Values estimated by a neural network for materials that may not exist (not simulated directly)

an amorphous SiO2/HfO2 gate stack with 3.6×10¹⁴ cations/cm² in its 50% Mg–50% W oxide dipole layer was studied in ML-r2SCAN (remark: a learned potential made the glass; this method failed a lab check; the HfO2 is largely crystalline), where its V_t shift equals -0.200 V.

Within ML-r2SCAN, an amorphous SiO2/HfO2 gate stack with 3.6×10¹⁴ cations/cm² in its BeO_x dipole layer (remark: a learned potential made the glass; this method failed a lab check; the HfO2 is largely crystalline) is found to have a V_t shift of 0.054 V.

Within ML-r2SCAN, amorphous SiO2/HfO2 with an oxide layer of 50% Cs and 50% Gd (remark: a learned potential made the glass; this method failed a lab check; the HfO2 is largely crystalline) is found to have a V_t shift of -1.185 V.

Within ML-r2SCAN, an amorphous SiO2/HfO2 stack with an oxide layer whose cations are 75% neodymium and 25% dysprosium (remark: a learned potential made the glass; this method failed a lab check; the HfO2 is largely crystalline) is found to have a V_t shift of -0.538 V.

an amorphous SiO2–HfO2 dielectric stack incorporating an interlayer of holmium oxide was studied in ML-r2SCAN (remark: a learned potential made the glass; this method failed a lab check; the HfO2 is largely crystalline), where its V_t shift equals -0.340 V.

Within ML-r2SCAN, an amorphous SiO2–HfO2 dielectric stack incorporating an interlayer of promethium oxide (remark: a learned potential made the glass; this method failed a lab check; the HfO2 is largely crystalline) is found to have a V_t shift of -0.546 V.

Within ML-r2SCAN, amorphous SiO2/HfO2 with an oxide layer of 75% Lu and 25% V (remark: a learned potential made the glass; this method failed a lab check; the HfO2 is largely crystalline) is found to have a V_t shift of -0.171 V.

Within ML-r2SCAN, amorphous SiO2/HfO2 with an oxide layer of 75% U and 25% V (remark: a learned potential made the glass; this method failed a lab check; the HfO2 is largely crystalline) is found to have a V_t shift of -0.254 V.

amorphous SiO2/HfO2 with an oxide layer of 75% B and 25% Ca was studied in ML-r2SCAN (remark: a learned potential made the glass; this method failed a lab check; the HfO2 is largely crystalline), where its V_t shift equals -0.463 V.

amorphous SiO2/HfO2 with an oxide layer of 50% Pm and 50% Lu, at 10.9×10¹⁴ cations/cm² was studied in ML-r2SCAN (remark: a learned potential made the glass; this method failed a lab check; the HfO2 is largely crystalline), where its V_t shift equals -0.400 V.

Within ML-r2SCAN, an amorphous SiO2/HfO2 stack with an oxide layer whose cations are 75% zirconium and 25% technetium (remark: a learned potential made the glass; this method failed a lab check; the HfO2 is largely crystalline) is found to have a V_t shift of -0.213 V.

Within ML-r2SCAN, an amorphous SiO2/HfO2 stack with an oxide layer whose cations are 75% lithium and 25% indium (remark: a learned potential made the glass; this method failed a lab check; the HfO2 is largely crystalline) is found to have a V_t shift of -0.760 V.

Within ML-r2SCAN, an amorphous SiO2/HfO2 stack with an oxide layer whose cations are 75% strontium and 25% ytterbium (remark: a learned potential made the glass; this method failed a lab check; the HfO2 is largely crystalline) is found to have a V_t shift of -0.976 V.

an amorphous SiO2/HfO2 stack with an oxide layer whose cations are 75% yttrium and 25% polonium was studied in ML-r2SCAN (remark: a learned potential made the glass; this method failed a lab check; the HfO2 is largely crystalline), where its V_t shift equals -0.684 V.

an amorphous SiO2/HfO2 gate stack with 3.6×10¹⁴ cations/cm² in its BO_x dipole layer was studied in ML-r2SCAN (remark: a learned potential made the glass; this method failed a lab check; the HfO2 is largely crystalline), where its V_t shift equals -0.140 V.

an amorphous SiO2/HfO2 stack with an oxide layer whose cations are 50% gadolinium and 50% promethium was studied in ML-r2SCAN (remark: a learned potential made the glass; this method failed a lab check; the HfO2 is largely crystalline), where its V_t shift equals -0.508 V.

an amorphous SiO2/HfO2 stack with an oxide layer whose cations are 75% uranium and 25% titanium was studied in ML-r2SCAN (remark: a learned potential made the glass; this method failed a lab check; the HfO2 is largely crystalline), where its V_t shift equals -0.231 V.

Within ML-r2SCAN, an amorphous SiO2/HfO2 gate stack with 10.9×10¹⁴ cations/cm² in its PoO_x dipole layer (remark: a learned potential made the glass; this method failed a lab check; the HfO2 is largely crystalline) is found to have a V_t shift of -0.844 V.

an amorphous SiO2/HfO2 stack with an oxide layer whose cations are 50% holmium and 50% yttrium was studied in ML-r2SCAN (remark: a learned potential made the glass; this method failed a lab check; the HfO2 is largely crystalline), where its V_t shift equals -0.366 V.

an amorphous SiO2/HfO2 stack with an oxide layer whose cations are 75% gallium and 25% gadolinium was studied in ML-r2SCAN (remark: a learned potential made the glass; this method failed a lab check; the HfO2 is largely crystalline), where its V_t shift equals -0.056 V.

Within ML-r2SCAN, an amorphous SiO2/HfO2 stack with an oxide layer whose cations are 75% tungsten and 25% dysprosium (remark: a learned potential made the glass; this method failed a lab check; the HfO2 is largely crystalline) is found to have a V_t shift of -0.201 V.

amorphous SiO2/HfO2 with an oxide layer of 75% Sc and 25% Li was studied in ML-r2SCAN (remark: a learned potential made the glass; this method failed a lab check; the HfO2 is largely crystalline), where its V_t shift equals -0.406 V.

an amorphous SiO2/HfO2 stack with an oxide layer whose cations are 50% barium and 50% tantalum was studied in ML-r2SCAN (remark: a learned potential made the glass; this method failed a lab check; the HfO2 is largely crystalline), where its V_t shift equals -0.784 V.

Within ML-r2SCAN, amorphous SiO2/HfO2 with an oxide layer of 75% Ti and 25% Al (remark: a learned potential made the glass; this method failed a lab check; the HfO2 is largely crystalline) is found to have a V_t shift of 0.006 V.